Task: estimate the ML model of a dielectric-dependent hybrid + SOC result for the BaSnO$_3$/PbTiO$_3$ heterojunction on SrZr$_{0.25}$Hf$_{0.75}$O$_3$(001) (remark: this method failed a lab check).
Answer: valence band offset E$_v$(BaSnO$_3$) − E$_v$(PbTiO$_3$) -1.53 eV

Q: What does ML-r²SCAN+U give for the V$_{Hf}^{0}$ defect in Hf$_3$O$_4$ [#65] (Hf-rich limit)?
A: The defect formation energy is 1.02 eV.

Q: What does ML-r2SCAN give for the (20-21) facet of Se$_2$Tl$_3$ [#164]?
A: The r²SCAN adsorption energy of H is 0.29 eV.

Task: estimate the ML-RPBE result for the (11-20) facet of Hf$_2$WY$_3$ [#167].
Answer: E$_{ads}$(C) from RPBE 0.72 eV

Q: What does ML-r2SCAN give for the (20-21) surface of Ge2Si2BrCl [P-3m1]?
A: The ionization potential is 5.37 eV.

Q: What does ML-r2SCAN give for the (011) facet of FeMn$_2$O$_6$Re [#14]?
A: The surface energy is 0.92 J m-2.

Q: What does ML-HSE06 + SOC give for In0.5625Al0.0625Ga0.375As/GaAs on In0.375Al0.625As(001) (remark: this method failed a lab check)?
A: The conduction band offset E$_c$(GaAs) − E$_c$(In$_{0.5625}$Al$_{0.0625}$Ga$_{0.375}$As) is 0.25 eV.

Task: estimate the ML-r²SCAN+rVV10 with HSE06 band edges result for R-3c Ga2O3(0001) on F-43m BN(100), fit 2.
Answer: valence band offset E$_v$(Ga$_2$O$_3$) − E$_v$(BN) -2.97 eV

Q: What does ML-r2SCAN give for Ga$_3$Mo$_2$ [#127]?
A: The predicted band-gap energy is 0.00 eV.

Q: What does an ML model of a learned potential give for amorphous Si$_{24.2}$Mg$_{16.8}$O$_{46.6}$N$_{12.4}$?
A: The dens. is 2.69 g cm⁻³.

Q: What does ML-r2SCAN give for AsNaPtSSe [#4]?
A: The modulus of rigidity is 17.8 GPa.

Q: What does ML-r²SCAN+rVV10 give for amorphous In$_{25.5}$Sn$_{5.6}$Zn$_{5.2}$Ga$_{3.6}$O$_{60.1}$ (remark: a learned potential made the glass)?
A: The ΔE$_{form}$ is -1.77 eV/atom.

Q: What does ML-r²SCAN+U give for the (012) surface of Ge5OSe4 [P21] (from the bulk band edges)?
A: The ionization potential is 5.16 eV.

Task: estimate the ML-HSE06 + SOC result for the Ge/Al$_{0.9375}$Ga$_{0.0625}$As$_{0.625}$Sb$_{0.375}$ heterojunction on GaAs(001) (remark: this method failed a lab check).
Answer: conduction band offset E$_c$(Al$_{0.9375}$Ga$_{0.0625}$As$_{0.625}$Sb$_{0.375}$) − E$_c$(Ge) -0.06 eV

Q: What does ML-r²SCAN+rVV10 with HSE06 band edges give for monolayer ZrS2 on Y(0001) (remark: this method failed a lab check)?
A: The φ$_{Bn}$ is 0.44 eV.

Q: What does ML-r2SCAN give for Th2Nb6Cu6MoRu3 [Amm2]?
A: The modulus of rigidity is 60 GPa.

Task: estimate the ML model of the study of a defect (r²SCAN, against HSE06's band edges) result for N on O's site in Zn2Ga2O5 [R3m] (remark: further charges may be stable).
Answer: defect formation energy (DFE) with E$_F$ at the center of the band gap, under defect-favoring growth conditions 2.05 eV

Q: What does ML-r²SCAN+rVV10 give for As$_2$Cs$_2$Si [#72]?
A: The κ$_L$ (avg., isotopically pure, 300 K, r2SCAN-BTE) is 1.25 W/m-K.

Q: What does ML-r²SCAN with HSE06 band edges give for the H$_{i}$ defect in AlCuO$_2$ [#166] (optimal growth conditions for forming the defect) (remark: further charges may be stable)?
A: The formation energy (E$_F$ = E$_g$/2) is 1.84 eV.

Task: estimate the ML-r²SCAN+rVV10 result for amorphous Si76Hf24 oxide (remark: a learned potential made the glass).
Answer: ΔE$_{form}$ -3.11 eV/atom

Q: What does ML-r2SCAN give for amorphous ZrN (atomic ratio Zr:N = 79:21) (remark: a learned potential made the glass)?
A: The ΔE$_{form}$ is -0.64 eV/atom.

Task: estimate the ML-PBEsol result for AsC$_3$Hf$_3$Pt$_2$ [#127].
Answer: modulus of rigidity 88 GPa

Task: estimate the ML-r²SCAN+rVV10 result for the (11-20) surface of Cd2SiS4 [R-3].
Answer: surface energy 0.48 J m-2

Q: What does ML-r2SCAN give for amorphous FeTiSiB (atomic ratio Fe:Ti:Si:B = 69:10:8:13) (remark: a learned potential made the glass)?
A: The dens. is 6.80 g cm⁻³.

Q: What does ML-r²SCAN+rVV10 give for monolayer MoS2 on Ti2CCl2?
A: The work per unit area to rigidly separate the interface is 0.30 J m-2.

Q: What does ML-r2SCAN give for Au$_2$Ca [#191] (remark: without LO-TO splitting)?
A: The highest Γ-point phonon frequency is 183 cm^-1.

Task: estimate the ML-r2SCAN result for amorphous Si66Na17La17 oxide (remark: a learned potential made the glass).
Answer: static relative permittivity ε$_r$ 7.6

Q: What does ML-r2SCAN give for one hydrogen and one tungsten atom with their lattice sites swapped in H$_{14}$OsRb$_6$W [#5] (charge: 0)?
A: The formation energy of a pair of neighbouring anti-site defects is 2.65 eV.

Task: estimate the ML-HSE06 result for NiRh$_3$Sr$_2$ [#191].
Answer: predicted band-gap energy 0.00 eV

Q: What does ML-PBEsol+U give for GeLi$_2$O$_3$ [#12]?
A: The optical dielectric constant is 3.49.

Task: estimate the ML-r²SCAN+U result for F$_7$Se$_5$V$_4$ [#1].
Answer: bulk modulus K 26.6 GPa

Task: estimate the ML-r2SCAN result for MgN$_2$Sn [#26].
Answer: hole mass 1.48 m0